Rough figures, taken from calculations and perturbed at random.

We report the approximate PBE0 (2−/3−) thermodynamic transition level above the valence band edge for the vacancy-H pair (Va_O–H_i) in zircon-type ZrSiO4 as about 6.58 eV.
The approximate r2SCAN+rVV10 with HSE06 band edges result for the conduction-band edge of Al4C3 above that of MoS2 of rhombohedral aluminum carbide (0001) grown on rhombohedral molybdenum disulfide (0001) is 1.2 eV.
Estimated lowest total energy found for defects 3.73 Å apart minus that of the nearest pair in the -1 charge state for the Al-C pair (Al_Ga–C_N) in wurtzite gallium nitride (approximate DFT (r2SCAN)): about -0.21 eV.
Within the approximate HSE06 + SOC approximation, the conduction-band edge of Cd0.25Mg0.75Se above that of InAs for the interface of indium arsenide with Cd0.25Mg0.75Se grown on GaSb(110) (remark: this method failed a lab check: barrier for electrons) takes the value about 0.91 eV.
The table lists the approximate DFT (r2SCAN) upper bound for the barrier height of long-range 3-D migration for vacancy-mediated Al diffusion on the Zr sublattice in tetragonal zirconia (-5 charge state) (remark: The guest and the vacancy have formal charges of one sign, so they may repel, and be kept together only by the definition; With this defect the whole of the smaller supercell can distort from the tetragonal structure, and fall in r2SCAN by 0.8 eV; The lowest form's or the saddle's largest moves, in the smaller cell and then in HSE06, add up to over 0.8 Å, so HSE06's value is less sure) as about 2.84 eV.
We consider Ni in Cu at 400 K, for which the approximate DFT (r2SCAN) ΔG_seg at grain boundaries is about 0.06 eV.
The entry for the interface of cadmium telluride with Cd0.5625Mg0.4375Te grown on CdTe(001) records the approximate HSE06 + SOC conduction-band edge of Cd0.5625Mg0.4375Te above that of CdTe as about 0.45 eV.
With approximate hybrid DFT (HSE06), the binding energy of the complex (positive means attraction) for neutral defects for the Cl-Mo pair (Cl_Se–Mo_W) in 2H-tungsten diselenide is about 0.45 eV.
Turning to VZn3/aluminum antimonide (001) (remark: this method failed its lab check), the approximate r2SCAN with HSE06 band edges Schottky barrier Φn amounts to 1.38 eV.
Method: approximate hybrid DFT (HSE06); property: energy of segregation to the interface from within Si0.5Ge0.5; structure: Al replacing Ge or Si at the interface between Si0.5Ge0.5 and the Si(001) substrate (1.69×10¹⁴ per cm²) (remark: the alloy is an ordered stand-in); value: 0.1 eV.
Our approximate DFT (r2SCAN) estimate of the energy of segregation from the silicon interior to the interface for the F interstitial at the interface between Si0.75Ge0.25 and the Si(110) substrate (1.19×10¹⁴ per cm²) (remark: the alloy is an ordered stand-in) is about -0.06 eV.
The approximate r2SCAN (Ansatz, on a learned potential's structure, mesh ang: 32) data give the per-defect segregation energy for the second configuration of the Cu Σ5(310) GB with interstitial C at site 2 as about 0.1 eV.
The approximate DFT (r2SCAN) prediction for the binding energy of the complex (positive means attraction) for Hf_Al[0] + Va_Al[3−] -> (Hf_Al–Va_Al)[3−] of the Hf-vacancy pair (Hf_Al–Va_Al) in alpha-alumina (remark: v_Al can rearrange into a lower defect) is about 0.6 eV.
Result for Mg on Hf's site next to Si on Hf's site in monoclinic HfO2 (P21/c) (remark: the host may rearrange around Mg_Hf–Si_Hf(0)), approximate hybrid DFT (HSE06) level, binding energy of the complex (positive means attraction) for neutral defects: 0.9 eV.
The Schottky barrier Φp that approximate r2SCAN with HSE06 band edges assigns to ScAg4 on β-Ga2O3(001) (remark: this method failed its lab check) is 4.7 eV.
With exchange and correlation described by approximate DFT (r2SCAN), the per-defect segregation energy for the Mo Σ3(112) grain boundary with O substituted at the loose site is about -1.89 eV.
Next is the C-Ge pair (C_Si–Ge_Si) in diamond cubic silicon, where approximate hybrid DFT (HSE06) puts the binding energy of the complex (positive means attraction) for neutral defects at about -0.1 eV.
Within approximate hybrid DFT (HSE06), the (2+/+) thermodynamic transition level below the conduction band edge for an oxygen–zinc divacancy (Va_O–Va_Zn) in IGZO (P2/m, an ordered alloy) comes to 2.6 eV.
